Approximate values from a learned model for materials that may not exist.

Cu4MnS4 (#121) / ML-r²SCAN / Poisson ratio: 0.326